# Properties predicted by machine learning for real and hypothetical materials

ML-r²SCAN predicts that AcLaO2Te (space group P3m1) has a static dielectric constant κ of 16.8.
ML-r2SCAN with HSE06's shift gives amorphous Sr66Si34 oxide (remark: a learned potential made the glass; this method failed a lab check) an estimated band gap energy by the Tauc method of 5.21 eV.
ML-r2SCAN+rVV10 gives amorphous B53N24H23 at 2.469 g/cm³ (remark: a learned potential made the glass) an E_form of -0.34 eV atom⁻¹.
ML-r2SCAN+rVV10 with HSE06 band edges gives Pb(111) deposited on InTaO4(010) a Schottky barrier height for electrons of 1.93 eV.